These calculated values have been blurred a little, so none is exact.

In the case of Mg on C's site next to interstitial C in C (Fd-3m) (remark: Mg_C–C_i(+2) has rearranged away from the named sites), the E_b ((Mg_{C}–C_{i})[2+] formed from Mg_{C}[+] + C_{i}[+], positive = bound) from approximate DFT (r2SCAN) is 7.27 eV.
Note on Vac_{N}–Al_{Si} in β-Si3N4: E_b (neutral defects, positive = bound) with approximate hybrid DFT (HSE06) is 3.94 eV.
Entry for interstitial carbon (C_{i}) diffusion in bulk 2H-MoS2 (P63/mmc, neutral charge state): approximate DFT (r2SCAN) upper-bound migration barrier for 3D percolation = about 2.62 eV.
Approximate hybrid DFT (HSE06) highest saddle-point energy for solute jumps for migration of the Mg_{Zn}–Vac_{Zn} pair in ZnSe (2- charge state): 1.1 eV.
We consider C on O's site next to S on O's site in monoclinic HfO2 (P21/c) (remark: a level of C_O–S_O may be missing), for which the approximate hybrid DFT (HSE06) E_b (neutral defects, positive = bound) is 2.00 eV.
We consider vanadium migration by the interstitial mechanism in Ga2O3 (C2/m, β-phase, charge +3, unpaired electrons: 2) (remark: In r2SCAN a form with the displaced host atom further from the guest, or the host further rearranged, lies up to 0.2 eV below the lowest compact form), for which the approximate DFT (r2SCAN) upper-bound migration barrier for 3D percolation is about 1.39 eV.
The approximate hybrid DFT (HSE06) E_b (neutral defects, positive = bound) for Na_{i}–Sn_{Si} in alpha-quartz SiO2 is 2.41 eV.
The entry for antimony in tantalum at 750 K records the approximate DFT (r2SCAN) Gibbs free energy of grain boundary segregation as about -0.8 eV.
When Zn on Ga's site next to a vacancy of Ga in β-Ga2O3 (C2/m) (remark: Zn_Ga–v_Ga can rearrange into a lower defect) is treated with approximate hybrid DFT (HSE06), the metastable (0/-) charge transition level below the CBM is about 2.42 eV.
The conduction band step from the bottom layer to the top layer that approximate r²SCAN+rVV10 with HSE06 band edges assigns to 1L-PdS2/1L-MoTe2 is -0.32 eV.
The approximate DFT (r2SCAN) result for the ideal work of separation with unrelaxed surfaces of a FeNi/a-SiO2 stack (remark: a learned potential made the glass) is about 1.2 J/m².
As for Si0.75Ge0.25 on (110) Si with Te substitution for either Ge or Si at the interface (2D concentration of 1.19×10¹⁴ atoms per cm²) (remark: the alloy is an ordered stand-in), the energy change on moving the impurity from the main interface site to a substitutional site in the second atomic layer of Si with approximate DFT (r2SCAN) comes out at 0.03 eV.
The value we adopt for the approximate DFT (r2SCAN) ΔE relative to the closest pair (lowest found, q = +1, d = 4.52 Å) of Vac_{O}–In_{Hf} in monoclinic HfO2 (P21/c) is 0.70 eV.
